Estimates, from a fitted model

Columns: ML-estimated volume per atom [Å³ per atom]; ML-estimated formation enthalpy [eV/atom]
Ho3CeS6 22.9 -2.37
Cs3NaCu6F16 15.43 -2.27
Cs4Ag6O5 (P31m) 26.0 -0.75
AgH7C5S4Cl2 14.41 -0.07
BaCuFeO5Pr 13.17 -2.43
AsSCl3F6 19.13 -1.48
Ce5Al4Cl4 (I4/mcm) 25.1 -1.43
PRhSe3 22.2 -0.34
K2SO8 (R-3c) 16.13 -0.90
CaMg2Y6Cd3S15 23.2 -1.91
SiTeH2CO3F3 14.52 -1.76
NaCu2H3P2O8F2 10.40 -1.90
Cs3NaP2O6F2 18.12 -2.70
Bi6S7I3F 27.3 -0.54
SrPdF6 13.29 -2.49
ZnW2MoO7 11.20 -1.99
MnCu2Sn2C6N12 15.12 0.16
NaSbNO3F3 14.20 -1.56
Na2Mg2B12O21 10.41 -2.74
PrGa4 19.94 -0.52
Ti7Fe3Ge8 14.97 -0.59
CsBrOF4 19.44 -1.48
Sr3Ga3Ge2SbO14 (P321) 13.54 -2.48
BaMnV2Cs2O8 (P-3) 17.48 -2.58
Na3H2Se2NO7 (P-1) 12.99 -1.21
Sc2MnWO7 11.52 -2.99
ErAgB 16.58 -0.41
K2NiInF7 14.79 -2.75
Na2Ca2NiH6 12.91 -0.42
K3TbNb2O8 17.13 -2.88
Na2Te3Sb2SF12 18.61 -2.03
Ba0.57Sr0.43MoO4 15.59 -2.67